# Machine-learning estimates for possibly hypothetical materials (not simulated directly)

* interface of β-Al0.5In0.25Ga1.25O3 with β-AlGa0.5In0.5O3 (substrate: β-Ga2O3(010)): an ML model of a dielectric-dependent hybrid + SOC (remark: this method failed a lab check) band offset VBM(β-Al0.5In0.25Ga1.25O3) − VBM(β-AlIn0.5Ga0.5O3) 0.1 eV
* interface of PbHfO3 with KNb0.75Ta0.25O3 (substrate: PbHfO3(001)): an ML model of a dielectric-dependent hybrid + SOC (remark: this method failed a lab check) band offset VBM(PbHfO3) − VBM(KTa0.25Nb0.75O3) 0.5 eV